# Machine-learning estimates for possibly hypothetical materials

Compound	Theory	Remark	Electron barrier from the first layer into the second [eV]
NaTa0.75Nb0.25O3/BaSnO3 on SrTiO3(001)	an ML model of a dielectric-dependent hybrid + SOC	this method failed a lab check	-0.56
BaTiO3/KSb0.5Nb0.5O3 heterojunction on a (001) PbHfO3 substrate	an ML model of a dielectric-dependent hybrid + SOC	this method failed a lab check	0.42
Na0.5K0.5TaO3/BaSn0.25Zr0.75O3 heterojunction on a (001) LaScO3 substrate	an ML model of a dielectric-dependent hybrid + SOC	this method failed a lab check	1.74
β-Al0.75In0.5Ga0.75O3/β-Ga2O3 heterojunction on a (−201) β-Al0.5Ga1.5O3 substrate	an ML model of a dielectric-dependent hybrid + SOC	this method failed a lab check	-0.14